Neural-network predictions for real and hypothetical materials (not first-principles results):

formula; symmetry; system; functional; remark; result
Cr; Im3̄m; dilute Sn dopant; ML-r²SCAN; -; solution energy relative to the elemental solute 1.06 eV
Tb3Dy2Te6; C2/m; (11-1) surface; ML-r²SCAN+rVV10; -; WF 3.33 eV
1L WSSe (S side down) in contact with Nb₂CS₂; -; -; ML-r²SCAN+rVV10; -; unrelaxed work of separation W_sep 0.34 J/m2
MgNb₂O₆; P4₂/mnm; O-site N; ML-r²SCAN with HSE06 band edges; further charges may be stable; acceptor ionization energy (0/-) 1.29 eV
Lu2Cr7As9; R-3; -; ML-r²SCAN, quasi-harmonic to first order; -; average linear CTE at 300 K (r2SCAN) 11.6 ×10⁻⁶ K⁻¹
CsLaF4; Pnma; -; ML-r²SCAN; -; ε∞ 2.44
a-Se₅₅Ge₂₄As₁₄Ga₇; -; -; an ML model of a learned potential; -; mass density 4.34 g/cm3
H₉C₅N₂₁O₅; P2₁/m; -; ML-HSE; -; estimated bandgap energy 3.62 eV
Ni5PdZn; Cm; (001) surface; ML-r²SCAN; -; surface formation energy 1.84 J/m2
SrCu₆Si₂; P6₃/mcm; -; ML-r²SCAN; -; shear modulus of elasticity 46.8 GPa
MgPTe₃; R3̄; (101̄4) surface plane, from the bulk band edges; ML-HSE; -; IP 5.81 eV
In₂Pd₂O₇; C2/m; -; ML-r²SCAN+rVV10; -; ΔHf -1.07 eV/atom
TlNi₂GeO₃(AsO₄); R3̄; (0001) surface plane; ML-r²SCAN+U; -; surface formation energy 0.08 J/m2
MgPt₂Zn; I4/mmm; -; ML-r²SCAN; -; ΔHf -0.78 eV/atom
KCuMgSnS₄; I4̄; -; ML-HSE; -; ΔHf -0.93 eV/atom
Tb₃PtSi₂; Pnma; -; ML-r²SCAN; -; ωp 1.76 eV
K(110)/cubic C(110) contact; -; -; ML-r²SCAN+rVV10 with HSE06 band edges; this method failed a lab check; Schottky barrier height for electrons 3.77 eV
InP/In0.75Ga0.25As on GaAs(110); -; -; ML-HSE06 + spin-orbit coupling; this method failed a lab check; barrier height for holes going from InP to In₀.₇₅Ga₀.₂₅As -0.55 eV
Rb₄MnF₆; R3̄c; -; ML-r²SCAN+U; without LO-TO splitting; highest phonon wavenumber at q = 0 (without LO–TO splitting) 368 1/cm
Sr₄Ga₂Bi₂TeRu₂S₁₃; P2₁/c; -; ML-r²SCAN+rVV10; -; estimated bandgap energy 0.93 eV
BaZnO₂; C2; temperature: 300; ML-r²SCAN; -; direction-averaged phonon thermal conductivity of the isotopically pure crystal at 300 K from the Boltzmann transport equation with r2SCAN 2.14 W/m-K
Co₈SnP₂; Immm; -; ML-r²SCAN; -; ΔHf -0.10 eV/atom
CaScIn₆; P4/mmm; -; ML-r²SCAN; -; ωp 6.00 eV
CsNd₂BS₂F₆; Ama2; (113) surface plane; ML-r²SCAN; 4f levels left out; IP 5.36 eV
amorphous Ta₂O₅-doped Al₂O₃ (22 mol% Ta₂O₅); -; -; ML-r²SCAN; a learned potential made the glass; static k value 10.7
La2MgAl7; P-4m2; (112) surface; ML-r²SCAN; -; surface formation energy 0.86 J/m2
Cs3K6Cu3Sn6S16; P-4; -; ML-r²SCAN+rVV10; -; ΔHf -0.94 eV/atom
a-Ta₂O₅-TeO₂-Nb₂O₅ (30.5 mol% TeO₂ and 11 mol% Nb₂O₅, balance Ta₂O₅); -; -; ML-r²SCAN+rVV10; a learned potential made the glass; elastic modulus (E) 80 GPa
Fe8Co2Zn; C2/m; (601) surface; ML-r²SCAN; -; WF 4.55 eV
SrTeSe₂; Pm; Se-site Pt, under the most favorable growth conditions for the defect; ML-r²SCAN+rVV10 with HSE06 band edges; further charges may be stable; formation energy with the Fermi level at midgap 1.86 eV
RbMnYSe₃; Cmcm; -; ML-r²SCAN+rVV10; -; effective mass of holes 2.96 m₀
Na₂Li₂TcO₄; C2/m; -; ML-r²SCAN; -; effective mass of holes 9.3 m₀